Estimates from a network trained on simulations for known or invented materials:

ML-r2SCAN+rVV10 predicts that K$_{3}$Bi$_{3}$SnS$_{8}$ [R$\bar{3}$m] (remark: without LO-TO splitting) has a top zone-centre optical mode of 284 1/cm.
ML-r2SCAN+rVV10 predicts that Sb$_{2}$Ca$_{3}$ [C2/m] (remark: without LO-TO splitting) has a top zone-centre optical mode of 224 1/cm.
ML-r2SCAN meta-GGA gives YPdF5 [P-1] (remark: without LO-TO splitting) a top zone-centre optical mode of 579 1/cm.
ML-r2SCAN meta-GGA gives SrLiCaEr$_{2}$AgS$_{6}$ [C2] (remark: without LO-TO splitting) a top zone-centre optical mode of 313 1/cm.
ML-r2SCAN meta-GGA predicts that K$_{5}$GdSb$_{2}$Mo$_{2}$O$_{14}$ [Cc] (remark: without LO-TO splitting) has a top zone-centre optical mode of 857 1/cm.
ML-HSE06 hybrid DFT gives ZnSnO$_{3}$ [R$\bar{3}$] (remark: without LO-TO splitting) a top zone-centre optical mode of 648 1/cm.
ML-r2SCAN+rVV10 predicts that SrCaCeThAs$_{4}$ [P1] (remark: without LO-TO splitting) has a top zone-centre optical mode of 209 1/cm.
ML-DFT (PBEsol) gives BaHfOS$_{2}$ [P4/mmm] (remark: without LO-TO splitting) a top zone-centre optical mode of 548 1/cm.
ML-r2SCAN meta-GGA predicts that BaV2N4 [Cc] (remark: without LO-TO splitting) has a top zone-centre optical mode of 1012 1/cm.
ML-r2SCANh predicts that La4Ti2SnO12 [R-3] (remark: without LO-TO splitting) has a top zone-centre optical mode of 751 1/cm.
ML-r2SCAN meta-GGA gives Cd$_{2}$InMo$_{3}$Se$_{8}$ [R$\bar{3}$m] (remark: without LO-TO splitting) a top zone-centre optical mode of 253 1/cm.
ML-r2SCAN+rVV10 predicts that AlTlGa2B2Sb6 [P3m1] (remark: without LO-TO splitting) has a top zone-centre optical mode of 579 1/cm.
ML-r2SCANh gives BeCdSi2P4 [I-4] (remark: without LO-TO splitting) a top zone-centre optical mode of 547 1/cm.
ML-r2SCAN+U gives KCr(SO$_{4}$)$_{2}$ [P$\bar{3}$] (remark: without LO-TO splitting) a top zone-centre optical mode of 1277 1/cm.
ML-HSEsol gives CsSnP [P6$_{3}$mc] (remark: without LO-TO splitting) a top zone-centre optical mode of 324 1/cm.
ML-r2SCAN+rVV10 predicts that Cs2AgTaTe4 [Fddd] (remark: without LO-TO splitting) has a top zone-centre optical mode of 217 1/cm.
ML-r2SCAN+U predicts that Ba$_{2}$TiVO$_{6}$ [P2$_{1}$/c] (remark: without LO-TO splitting) has a top zone-centre optical mode of 775 1/cm.
ML-r2SCAN meta-GGA gives BaNbSbO$_{6}$ [P$\bar{3}$1c] (remark: without LO-TO splitting) a top zone-centre optical mode of 704 1/cm.
ML-r2SCAN meta-GGA gives MnAs$_{2}$S$_{4}$ [Pnma] (remark: without LO-TO splitting) a top zone-centre optical mode of 396 1/cm.
ML-r2SCAN meta-GGA gives La$_{5}$Zn$_{2}$SiRu$_{2}$ [Amm2] (remark: without LO-TO splitting) a top zone-centre optical mode of 235 1/cm.
ML-r2SCAN meta-GGA predicts that Ti$_{2}$RhIn$_{8}$ [R$\bar{3}$m] (remark: without LO-TO splitting) has a top zone-centre optical mode of 228 1/cm.
ML-r2SCAN+rVV10 predicts that Mg$_{2}$Ga$_{2}$Se$_{2}$S$_{3}$ [P$\bar{3}$m1] (remark: without LO-TO splitting) has a top zone-centre optical mode of 464 1/cm.
ML-r2SCAN meta-GGA gives CsRb$_{2}$NaRe$_{4}$O$_{16}$ [P1] (remark: without LO-TO splitting) a top zone-centre optical mode of 1005 1/cm.
ML-r2SCANh gives CaZnOSe [Pca2$_{1}$] (remark: without LO-TO splitting) a top zone-centre optical mode of 550 1/cm.
ML-r2SCAN meta-GGA predicts that LiLa(CO$_{3}$)$_{2}$ [C2/c] (remark: without LO-TO splitting) has a top zone-centre optical mode of 1540 1/cm.
ML-r2SCAN meta-GGA predicts that LiHSO$_{4}$ [P2$_{1}$2$_{1}$2] (remark: without LO-TO splitting) has a top zone-centre optical mode of 3126 1/cm.
ML-r2SCAN meta-GGA gives Mg$_{5}$Al$_{6}$O$_{14}$ [C2/m] (remark: without LO-TO splitting) a top zone-centre optical mode of 816 1/cm.
ML-r2SCAN meta-GGA gives Cs3ZrF7 [Pmmm] (remark: without LO-TO splitting) a top zone-centre optical mode of 562 1/cm.
ML-r2SCAN+rVV10 predicts that MgPb2Se4S2F30 [C2/c] (remark: without LO-TO splitting) has a top zone-centre optical mode of 853 1/cm.
ML-r2SCAN0 gives Al$_{2}$Ge$_{2}$AsPO$_{12}$ [P1] (remark: without LO-TO splitting) a top zone-centre optical mode of 1127 1/cm.
ML-PBE0 predicts that TmZn$_{3}$Zr$_{3}$F$_{21}$ [Cmc2$_{1}$] (remark: without LO-TO splitting) has a top zone-centre optical mode of 657 1/cm.
ML-r2SCAN meta-GGA gives Mg$_{2}$Zr$_{5}$O$_{12}$ [P1] (remark: without LO-TO splitting) a top zone-centre optical mode of 741 1/cm.